Surrogate-model predictions

When Ti5Sn3 on an AlN(10-10) substrate is calculated with ML-r²SCAN, the interfacial energy is 1.8 J m⁻².
We ran ML-HSE06 + SOC on a GaAs0.5Sb0.5/Si0.625Ge0.25Sn0.125 heterostructure, coherently strained to (110)-oriented Ge (remark: this method failed a lab check) and found that its conduction-band edge of Si0.625Ge0.25Sn0.125 above that of GaAs0.5Sb0.5 is -0.2 eV.
When MoIr on a ZnO(0001) substrate is calculated with ML-r2SCAN with HSE06 band edges (remark: this method failed a lab check), the n-SBH is 0.4 eV.
When In2CuNi2Ag2Pd (space group P4, #75) is calculated with ML-r²SCAN, the predicted electronic band gap is 0.0 eV.
We ran ML-r2SCAN+rVV10 on Zn(0001) on MoO2(−101) (tugarinovite structure) (remark: this method failed a lab check) and found that its work of interfacial separation per unit area is 0.6 J m⁻².
When the (001) surface of Ti2RuO6 (space group P-421m) (from the bulk band edges) is calculated with ML-HSE06, the ionization energy is 6.6 eV.
When TiGeO4 (space group I41/a) is calculated with ML-r²SCAN, the hole effective mass is 2.6 mₑ.
We ran ML-PBEsol + SOC on ThSn (space group Cmcm, #63) and found that its resistivity ρ at 300 K is 49 uOhm cm.
When Ba2GaSn (space group Amm2, #38) is calculated with ML-r²SCAN, the formation enthalpy is -0.7 eV atom⁻¹.
We ran ML-r²SCAN on Rb2Hf4Ga2AsS9 (space group R3) and found that its elastic shear modulus is 19 GPa.
When PdGa on a 4H-SiC(0001) substrate is calculated with ML-r2SCAN with HSE06 band edges (remark: this method failed a lab check), the n-SBH is 1.6 eV.
We ran ML-r²SCAN on Sc10Ge6B (space group P-31m, #162) and found that its plasma frequency ω_p is 1.7 eV.
We ran ML-HSE06 on antisite Sn on the Na sublattice in NaGaSnTe4 (space group I-4, #82) (remark: further charges may be stable) and found that its (0/+) donor level above the valence band is 1.2 eV.
When hexagonal Ti5Si3(10-10) with a cubic CsBr(100) overlayer, coincidence cell 2 is calculated with ML-r2SCAN+rVV10 (remark: this method failed a lab check), the interface separation energy is 0.9 J m⁻².
When amorphous Al46Si45Sc9 oxide is calculated with an ML model of a learned potential, the volumetric mass density is 2.6 g/cc.
When LaRh4As3 (space group P4/mmm, #123) is calculated with ML-r²SCAN, the formation enthalpy is -0.8 eV atom⁻¹.